{"compound": "BZnHP2O7", "space_group": "P-1", "method": "ML-r²SCAN", "remark": "without LO-TO splitting", "highest phonon wavenumber at q = 0 (without LO–TO splitting) [1/cm]": 2791}
{"compound": "molybdenum containing dissolved rhenium at 650 kelvin", "method": "ML-r²SCAN", "ΔG_seg (bulk → GB) [eV]": -0.30}
{"compound": "Rh3Se8/AlSb(110) Schottky contact", "method": "ML-r²SCAN", "interfacial energy [J m-2]": 0.11}
{"compound": "Cr3Mn2O12", "space_group": "P21/c", "method": "ML-r²SCAN+U", "mh* [m_0]": 17.9}